| Crystal | Symmetry | System | Functional | Remark | Result |
|---|---|---|---|---|---|
| ZrNi12 | I4/mmm | - | ML-r²SCAN | - | ħω_p 3.70 eV |
| amorphous Si84C16 (ρ = 2.723 g/cm³) | - | - | ML-r²SCAN+rVV10 | a learned potential made the glass | formation energy 0.25 eV/atom |
| Ti2WRe2C3 | P63/mmc | - | ML-GGA-PBEsol | - | electrical resistivity at 300 K 42.5 μΩ·cm |
| cubic SrF2(111)/monoclinic LaVO4(001) heterojunction | - | - | ML-r²SCAN+rVV10 with HSE06 band edges | - | valence band lineup (SrF2 measured from LaVO4) -1.64 eV |
| amorphous Ca73P27 | - | - | ML-r²SCAN | a learned potential made the glass; the modulus is about 15% above a fully relaxed glass's | tensile modulus 31.3 GPa |
| C13H15Cl2TiO2 | No. 2 | - | ML-r²SCAN+rVV10 | - | hole mass 23.3 mₑ |
| Ge3TeS2 | No. 36 | - | ML-r²SCAN+rVV10 | - | estimated Eg 0.86 eV |
| Sn3AlS4 | Pmmm | - | ML-r²SCAN | - | mean linear CTE at 300 K 19.8 ppm/K |
| strontium dicarbide | No. 12 | - | ML-r²SCAN | - | static dielectric constant ε0 8.1 |
| EuLuP2O8 (10-14) | No. 148 | from the bulk band edges | ML-r²SCAN | - | VBM depth below vacuum 7.54 eV |
| Hf2Cr3Ru | No. 63 | - | ML-r²SCAN | - | ħω_p 2.47 eV |
| amorphous SiO2–GeO2–BaO (67 mol% SiO2, 29 mol% GeO2, 4 mol% BaO) | - | - | ML-r²SCAN+rVV10 | a learned potential made the glass | tensile modulus 58 GPa |
| Y4CPS2 (100) | No. 123 | - | ML-r²SCAN+rVV10 | - | E_vac − EF 2.79 eV |
| Hf3Mo2Si3 (0001) | No. 193 | - | ML-RPBE | - | DFT (RPBE) adsorption energy for N* -2.02 eV |
| Pm-3m NbRh3(100) on P-3m1 SrMg2As2(10-11) | - | - | ML-r²SCAN+rVV10 with HSE06 band edges | this method failed a lab check | Schottky barrier Φn 0.41 eV |
| Rb2AgRhF6 | Fm-3m | at 300 K | ML-r²SCAN | - | lattice contribution to thermal conductivity in the isotopically pure limit 0.97 W/m-K |
| Sb2V3Re (12-32) | No. 166 | - | ML-r²SCAN | - | E_vac − EF 4.22 eV |
| Fr2MgH4 | No. 55 | - | ML-r²SCAN | - | bulk elastic modulus 17.6 GPa |
| ordered Zr3As0.5Sb0.5 (211) | No. 200 | - | ML-GGA-PBEsol | - | γ_surf 1.61 J/m2 |
| calcium chromate(VI) | No. 14 | - | ML-r²SCAN | - | average lattice thermal conductivity κL at 300 K without isotope scattering (Boltzmann transport equation, r2SCAN) 1.48 W/m-K |
| ordered Sr0.5Ca0.5SbS2F | No. 4 | - | ML-r²SCAN+rVV10 | - | formation enthalpy -1.96 eV/atom |
| Ge/In0.375Al0.625P, pseudomorphic on Si0.5Ge0.5(110) | - | - | ML-HSE06 + spin-orbit coupling | this method failed a lab check | conduction band lineup (In0.375Al0.625P measured from Ge) -0.04 eV |
| Sr3PtAg | No. 89 | - | ML-r²SCAN | - | ħω_p 2.53 eV |
| Cu(001) on ZrSi2(001) (C49 structure) | - | - | ML-r²SCAN+rVV10 | this method failed a lab check | work of separation 3.03 J/m2 |
| amorphous Ta2O5–TiO2–La2O3 (37.8 mol% Ta2O5, 51.9 mol% TiO2, 10.4 mol% La2O3) | - | - | ML-r²SCAN | a learned potential made the glass | static k value 23.1 |
| K3Tm2BiBr12 | No. 42 | - | ML-r²SCAN+rVV10 | - | conduction-band effective mass 2.51 mₑ |
| Ti6Pt5 | No. 72 | - | ML-GGA-PBEsol | - | bulk elastic modulus 199 GPa |
| Ni2ZrSi | No. 225 | Si/Zr site exchange, charge: 0 | ML-r²SCAN | - | close anti-site pair energy 1.72 eV |
| BiGaO3/KTaO3, pseudomorphic on Ba0.5Ca0.5GeO3(001) | - | - | an ML model of a dielectric-dependent hybrid + spin-orbit coupling | this method failed a lab check | conduction band lineup (KTaO3 measured from BiGaO3) -0.57 eV |
| SrPoO3 (11-20) | No. 148 | - | ML-r²SCAN | - | VBM depth below vacuum 4.94 eV |
| amorphous SiO2/HfO2 with an oxide layer of 75% Ga and 25% Tc | - | - | ML-r²SCAN | a learned potential made the glass; this method failed a lab check; the HfO2 is largely crystalline | change in threshold voltage 0.019 V |
| skutterudite iridium triarsenide | - | Na_i defect, in the growth limit that most favours this defect | ML-r²SCAN with HSE06 band edges | further charges may be stable | defect formation energy E^f for a mid-gap Fermi level 1.65 eV |